Surrogate-model predictions

## ZB AsGa, Nb–W defect pair (Nb_Ga–W_Ga)
surrogate hybrid DFT (HSE06) results
pairing energy (Fermi energy at the valence band edge, > 0 is attractive): -0.89 eV

## baddeleyite-type HfO2, Sn–Fe defect pair (Sn_Hf–Fe_i)
estimated hybrid DFT (HSE06) results
pairing energy (Sn_Hf (q = 0) + Fe_i (q = 0) -> (Sn_Hf–Fe_i) (q = 0), > 0 is attractive): 0.24 eV

## w-AlN, W–vacancy defect pair (W_Al–V_N)
ML-estimated hybrid DFT (HSE06) results
pairing energy (W_Al (q = +3) + V_N (q = +1) -> (W_Al–V_N) (q = +4), > 0 is attractive): -1.15 eV

## diamond-cubic Ge, K–N defect pair (K_i–N_i)
ML-predicted hybrid DFT (HSE06) results
pairing energy (K_i (q = +1) + N_i (q = 0) -> (K_i–N_i) (q = +1), > 0 is attractive): 0.56 eV

## bixbyite In2O3 (Ia-3), As–Ca defect pair (As_In–Ca_In)
ML-predicted hybrid DFT (HSE06) results
pairing energy (As_In (q = +2) + Ca_In (q = 0) -> (As_In–Ca_In) (q = +2), > 0 is attractive): 0.72 eV

## monoclinic O2Zr, Ta–Ta defect pair (Ta_Zr–Ta_Zr)
estimated hybrid DFT (HSE06) results
pairing energy (Ta_Zr (q = 0) + Ta_Zr (q = 0) -> (Ta_Zr–Ta_Zr) (q = 0), > 0 is attractive): 0.16 eV

## Cu2O (Pn-3m), Ga migration by the interstitial mechanism, cuprite, charge +3
ML-hybrid DFT (HSE06) results
migration barrier: 0.62 eV

## hexagonal La2O3 (P-3m1), Cl–Sn defect pair (Cl_O–Sn_La)
surrogate hybrid DFT (HSE06) results
remark: shallow levels aren't counted
(2+/4+) CTL above the VBM: 0.38 eV

## rutile O2Ti, Sc–Y defect pair (Sc_Ti–Y_Ti)
surrogate hybrid DFT (HSE06) results
pairing energy (Sc_Ti (q = -1) + Y_Ti (q = -1) -> (Sc_Ti–Y_Ti) (q = -2), > 0 is attractive): -0.11 eV

## rock-salt MgO, Mg-vacancy-assisted migration of Mg-site Nb, singly positive
estimated hybrid DFT (HSE06) results
migration barrier: 3.65 eV

## 4H-CSi (P63mc), Mn–Ni defect pair (Mn_i–Ni_i)
ML-estimated hybrid DFT (HSE06) results
pairing energy (Mn_i (q = 0) + Ni_i (q = -1) -> (Mn_i–Ni_i) (q = -1), > 0 is attractive): 1.02 eV

## AlAs (F-43m), Br migration by the interstitial mechanism, zinc-blende, charge +1
surrogate DFT (r2SCAN) results
migration barrier: 1.28 eV